These calculated values have been blurred a little, so none is exact

Compound & Space group & System & Functional & Remark & Result \\
\hline
wurtzite AlN & P63mc & oxygen at a nitrogen site next to a Si_Al substitution & approximate HSE06 & - & neutral binding energy 2.3 eV \\
HfO2 & Pca21 & Zr in place of one Hf atom beside Zr replacing a Hf atom & approximate HSE06 & - & reaction energy gain for Zr_Hf(0) + Zr_Hf(0) → Zr_Hf–Zr_Hf(0) -0.2 eV \\
silicon & - & In_Si-P_Si pair & approximate HSE06 & - & energy released by the reaction In_Si(-1) + P_Si(+1) → In_Si–P_Si(0) 1.15 eV \\
zinc-blende GaAs & - & As on Ga's site next to Si on Ga's site & approximate HSE06 & - & pair binding energy at total charge +1 0.12 eV \\
α-Al2O3 & - & Cu at an interstitial site paired with substitutional N on the O site at nearest-neighbour distance & approximate HSE06 & the host may rearrange around N_O–Cu_i(-2); the host may rearrange around Cu_i(-1) & energy released by the reaction N_O(-1) + Cu_i(-1) → N_O–Cu_i(-2) 0.54 eV \\
zircon-type HfSiO4 & - & La_Hf-Y_Hf pair & approximate HSE06 & - & charge-conserving binding energy for La_Hf(+1) + Y_Hf(-1) → La_Hf–Y_Hf(0) 0.03 eV \\
crystalline InGaZnO4, with Ga and Zn ordered in rows & - & Sn on Ga's site next to a vacancy of O & approximate HSE06 & - & complex binding energy, Sn_Ga(+1) + v_O(0) → Sn_Ga–v_O(+1) 0.77 eV \\
4H-SiC & - & extra, interstitial nitrogen atom paired with an extra, interstitial nitrogen atom & approximate HSE06 & N_i can rearrange into a lower defect & neutral complex dissociation energy 1.91 eV \\
wurtzite GaN & P63mc & first-neighbour pair formed by substitutional Sn on the Ga site and interstitial H & approximate HSE06 & - & binding energy of the pair in charge state +2 -0.55 eV \\
zinc-blende CdTe & F-43m & nearest-neighbour pair of In substituting for Cd and In occupying one Cd site & approximate HSE06 & - & binding energy (positive if they attract) (In_Cd(+1) + In_Cd(+1) + 2 e⁻ → In_Cd–In_Cd(0)) -0.18 eV \\
Hf0.5Zr0.5O2 in hafnia's polar orthorhombic form, with Hf and Zr in alternate (001) planes & - & N substituting for O next to a single O vacancy & approximate HSE06 & a level of N_O–v_O may be missing & fixed-charge binding energy for N_O(-1) + v_O(+1) → N_O–v_O(0) 0.3 eV \\
zinc-blende ZnSe & - & complex of a Cl_Se substitution and a V_Zn vacancy & approximate HSE06 & the host may rearrange around Cl_Se–v_Zn(+1) & complex binding energy for total charge +1 0.66 eV \\
tetragonal SrTiO3 & I4/mcm & missing strontium atom beside a fluorine atom occupying an oxygen site & approximate HSE06 & sensitive to the host's soft mode; the perfect host can distort, which the reference lacks & energy lowering upon pairing, F_O(+1) + v_Sr(-2) → F_O–v_Sr(-1) -0.21 eV \\
bixbyite In2O3 & Ia-3 & Al on In's site next to Ga on In's site & approximate HSE06 & - & binding energy of the neutral pair -0.7 eV \\
β-Si3N4 & - & nearest-neighbour configuration of a single H interstitial and the Mg_Si substitutional defect & approximate HSE06 & - & neutral complex dissociation energy 4.72 eV \\
β-Ga2O3 & C2/m & nearest-neighbour configuration of a vacancy left by a missing O atom and an empty O lattice site & approximate HSE06 & - & charge-neutral pair binding energy 0.25 eV \\
anatase TiO2 & - & N in place of one O atom paired with a H_i interstitial & approximate HSE06 & N_O–H_i(+6) may not be converged & binding energy when E_F lies at mid-gap -0.23 eV \\
zinc-blende AlAs & - & nearest-neighbor pair of a hydrogen atom at an interstitial site and a hydrogen interstitial & approximate HSE06 & - & neutral-state association energy 3.21 eV \\
monoclinic ZrO2 & - & Sc on Zr's site next to Si on Zr's site & approximate HSE06 & the host may rearrange around Sc_Zr–Si_Zr(+2); the host may rearrange around Sc_Zr(+1) & binding energy of the +2 complex 0.44 eV \\
SiGe, ordered as zinc blende (the real alloy is random) & - & Sn at a site normally held by Ge directly beside the V_Ge defect & approximate HSE06 & Sn_Ge–v_Ge(0) can rearrange into a lower defect; Sn_Ge(0) can rearrange into a lower defect; v_Ge(0) can rearrange into a lower defect & neutral binding energy 0.5 eV \\
α-quartz SiO2 & P3221 & As replacing a Si atom paired with Ga at a Si site & approximate HSE06 & - & complex binding energy for total charge 0 1.54 eV \\
rhombohedral LaAlO3 & - & Mg on Al's site next to interstitial H & approximate HSE06 & - & binding energy (positive if they attract) (Mg_Al(-1) + H_i(+1) → Mg_Al–H_i(0)) 0.34 eV \\
CaF2 & Fm-3m & complex of a Ca vacancy and the F vacancy & approximate HSE06 & the host may rearrange around v_Ca–v_F(+1); the host may rearrange around v_Ca(0) & binding energy (positive if they attract) (v_Ca(0) + v_F(+1) → v_Ca–v_F(+1)) 0.7 eV \\
sinoite (Si2N2O) & - & aluminum atom occupying a silicon site paired with boron on the silicon site & approximate HSE06 & - & binding energy at E_F = the valence band's top 0.38 eV \\